1L-SnSe2/Mg(0001) | ML-r2SCAN+rVV10 | unrelaxed work of adhesion: 6.53 J/m²
glassy Al0.72B0.18Li0.1Ox | ML-r2SCAN with HSE06's shift (remark: a learned potential made the glass; this method failed a lab check) | predicted Tauc bandgap E_g: 5.95 eV
glassy Ge–Si–Se (9 at.% Ge, 7 at.% Si and 84 at.% Se) | ML-r2SCAN+D3 (remark: a learned potential made the glass) | energy of formation: -0.09 eV atom⁻¹
FeGe on GaN(0001) | ML-r2SCAN with HSE06 band edges (remark: this method failed a lab check) | E_c − E_F at the interface: 1.00 eV